Rough figures, taken from calculations and perturbed at random

{"compound": "polar orthorhombic HfO2", "system": "complex of a H_i interstitial and an extra, interstitial O atom", "method": "approximate HSE06", "charge-conserving binding energy for H_i(+1) + O_i(+1) → H_i–O_i(+2) [eV]": 0.04}
{"compound": "Si3N4", "space_group": "P63/m", "system": "potassium migration by the interstitial mechanism, β-phase, charge +1", "method": "approximate r2SCAN", "migration barrier (along [0 0 1]) [eV]": 0.11}
{"compound": "monoclinic ZrO2", "system": "F_i interstitial beside substitutional Si on the Zr sublattice", "method": "approximate HSE06", "remark": "Si_Zr–F_i(+1) can rearrange into a lower defect; Si_Zr–F_i can rearrange into a lower defect; the host may rearrange around Si_Zr–F_i(+1); the host may rearrange around Si_Zr–F_i(+2)", "transition level above valence band (+2/+1) [eV]": 0.63}
{"compound": "anatase TiO2", "space_group": "I41/amd", "system": "Al in place of one Ti atom next to a missing O atom", "method": "approximate HSE06", "binding energy at E_F = mid-gap [eV]": 0.4}
{"compound": "rutile GeO2", "system": "fluorine in place of one oxygen atom paired with a fluorine atom occupying an oxygen site", "method": "approximate HSE06", "energy released by the reaction F_O(+1) + F_O(+1) → F_O–F_O(+2) [eV]": -0.65}
{"compound": "zircon-type HfSiO4", "system": "O monovacancy with the H interstitial as its nearest neighbour", "method": "approximate HSE06", "remark": "the atom fills the vacancy", "energy lowering upon pairing, v_O(0) + H_i(+1) → v_O–H_i(+1) [eV]": 2.14}
{"compound": "YF3", "system": "S_int [+2], orthorhombic", "method": "approximate r2SCAN", "migration barrier (along [0 1 0]) [eV]": 1.13}
{"compound": "Hf0.5Zr0.5O2 in hafnia's polar orthorhombic form, with Hf and Zr in alternate (001) planes", "system": "La on the Hf sublattice immediately neighbouring one La atom in place of a host Zr atom", "method": "approximate HSE06", "0/-2 charge-state transition energy above the VBM [eV]": 1.25}
{"compound": "wurtzite GaN", "system": "nearest-neighbor pair of an extra, interstitial Ga atom and a B atom occupying a Ga site", "method": "approximate HSE06", "remark": "the host may rearrange around B_Ga–Ga_i(-1)", "binding energy (positive if they attract) (B_Ga(0) + Ga_i(+1) + 2 e⁻ → B_Ga–Ga_i(-1)) [eV]": 3.91}
{"compound": "bixbyite In2O3", "system": "Zn on In's site next to Zr on In's site", "method": "approximate HSE06", "neutral complex dissociation energy [eV]": 2.34}
{"compound": "α-Al2O3", "space_group": "R-3c", "system": "Ga on Al's site next to Ti on Al's site", "method": "approximate HSE06", "charge-conserving binding energy for Ga_Al(0) + Ti_Al(+1) → Ga_Al–Ti_Al(+1) [eV]": 0.22}
{"compound": "silicon", "system": "Al_Si substitution paired with Zn replacing a Si atom", "method": "approximate HSE06", "0/-1 ionization level above the VBM [eV]": -0.08}